yeah Zn₀.₀₁Ga₀.₉₉P₀.₉₈S₀.₀₂ has an ML-estimated E_g of 2.05 eV
yeah K₃Ta₂PSe₁₁ has an ML-estimated E_g of 1.65 eV